Estimates, from a fitted model

Columns: ML-estimated band gap [electron-volts]; ML-estimated Debye temperature θ_D [K]; ML-estimated energy of formation [eV/atom]; ML-estimated bulk modulus B [GPa]
Cu1.92O0.78Br0.009N0.291, 2.07 240 -0.30 100
Cs2Sr3Ir4O12, 0.16 300 -1.76 120
SnAuLiBaSe4, 1.56 170 -1.02 32
PtBLaO4, 2.42 370 -2.55 150
Ge0.9Sn0.1S, 1.51 260 -0.35 34
RbZn2La3O7, 4.17 360 -2.92 100
Tl2Cd0.6Hg0.4SiTe4, 0.88 120 -0.30 23
Ag3Ho2KTe5, 1.25 170 -0.96 38
Sr2Fe0.8Mn0.2WO6, 1.52 380 -2.67 140
BeBr0.4Cl1.6, 7.36 200 -1.60 14
CrBr2.8Cl0.2, 1.60 180 -1.06 19
Cs2Ga3LiSe6, 2.77 170 -1.14 23
RbYbP0.8Sb3.2O12, 3.57 400 -2.22 90
La8S15Bi2, 1.66 270 -2.01 67
Mg0.6Cd0.4S, 3.71 280 -1.30 59
CsP, 1.25 140 -0.55 16